Estimates for ideal, clean interfaces

crystal  functional  work of separation W_sep [J m⁻²]
Im-3m Fe(100) on I4/mmm In(101)  ML-r²SCAN+rVV10  2.68
R3m CsGeI3(11-20) on P4mm PbTiO3(100)  ML-r²SCAN+rVV10  0.26